ML-r2SCAN gives largely disordered LuNb on amorphous HfO2 (remark: a learned potential made the glass) an ideal work of separation with unrelaxed surfaces of 4.28 J/m².

ML-r2SCAN predicts that Fe3Y/a-SiO2 (remark: a learned potential made the glass) has an ideal work of separation with unrelaxed surfaces of 2.39 J/m².

ML-r2SCAN predicts that largely disordered NiSr on amorphous HfO2 with 2 O/nm² between them (remark: a learned potential made the glass) has an ideal work of separation with unrelaxed surfaces of 2.96 J/m².

ML-r2SCAN gives MgSr on amorphous HfO2 (remark: a learned potential made the glass) an ideal work of separation with unrelaxed surfaces of 2.29 J/m².

ML-r2SCAN predicts that crystalline TaAlN2/a-ZrO2 (remark: a learned potential made the glass) has an ideal work of separation with unrelaxed surfaces of 2.73 J/m².

ML-r2SCAN predicts that Si3Au/a-HfO2 (remark: a learned potential made the glass) has an ideal work of separation with unrelaxed surfaces of 2.08 J/m².

ML-r2SCAN gives Ru3Pt/a-HfO2, with 7 interfacial O atoms per nm² (remark: a learned potential made the glass) an ideal work of separation with unrelaxed surfaces of 1.98 J/m².

ML-r2SCAN predicts that HfSr/a-ZrO2 (remark: a learned potential made the glass) has an ideal work of separation with unrelaxed surfaces of 3.11 J/m².

ML-r2SCAN predicts that largely disordered Al3Lu/a-HfO2, with 7 interfacial O atoms per nm² (remark: a learned potential made the glass) has an ideal work of separation with unrelaxed surfaces of 3.47 J/m².

ML-r2SCAN gives Rh3Fe on amorphous HfSiO4 with 2 O/nm² between them (remark: a learned potential made the glass) an ideal work of separation with unrelaxed surfaces of 1.13 J/m².

ML-r2SCAN predicts that Hf3Al/a-ZrO2 (remark: a learned potential made the glass) has an ideal work of separation with unrelaxed surfaces of 4.01 J/m².

ML-r2SCAN predicts that Si3Ir on amorphous HfSiO4 (remark: a learned potential made the glass) has an ideal work of separation with unrelaxed surfaces of 1.17 J/m².

ML-r2SCAN predicts that Co3C/a-Al2O3 (remark: a learned potential made the glass) has an ideal work of separation with unrelaxed surfaces of 1.42 J/m².

ML-r2SCAN gives Ta3Pt/a-HfSiO4, with 2 interfacial O atoms per nm² (remark: a learned potential made the glass) an ideal work of separation with unrelaxed surfaces of 2.10 J/m².

ML-r2SCAN gives Be3Ti/a-ZrO2, with 4.5 interfacial O atoms per nm² (remark: a learned potential made the glass) an ideal work of separation with unrelaxed surfaces of 3.66 J/m².

ML-r2SCAN predicts that Ag3Si/a-SiO2 (remark: a learned potential made the glass) has an ideal work of separation with unrelaxed surfaces of 0.19 J/m².

ML-r2SCAN gives crystalline Ta3YMo4/a-ZrO2, with 7 interfacial O atoms per nm² (remark: a learned potential made the glass) an ideal work of separation with unrelaxed surfaces of 3.40 J/m².

ML-r2SCAN predicts that CdMo3/a-ZrO2 (remark: a learned potential made the glass) has an ideal work of separation with unrelaxed surfaces of 1.25 J/m².

ML-r2SCAN predicts that TiY/a-Al2O3, with 2 interfacial O atoms per nm² (remark: a learned potential made the glass) has an ideal work of separation with unrelaxed surfaces of 3.79 J/m².

ML-r2SCAN predicts that Bi3Ni/a-Al2O3 (remark: a learned potential made the glass) has an ideal work of separation with unrelaxed surfaces of 0.16 J/m².

ML-r2SCAN predicts that V3Nb/a-SiO2 (remark: a learned potential made the glass) has an ideal work of separation with unrelaxed surfaces of 2.51 J/m².

ML-r2SCAN gives crystalline MoTiC2/a-Al2O3 (remark: a learned potential made the glass) an ideal work of separation with unrelaxed surfaces of 0.94 J/m².

ML-r2SCAN gives Al3Mg/a-HfO2, with 4.5 interfacial O atoms per nm² (remark: a learned potential made the glass) an ideal work of separation with unrelaxed surfaces of 3.21 J/m².

ML-r2SCAN predicts that crystalline HfZrN2 on amorphous HfSiO4 with 7 O/nm² between them (remark: a learned potential made the glass) has an ideal work of separation with unrelaxed surfaces of 3.22 J/m².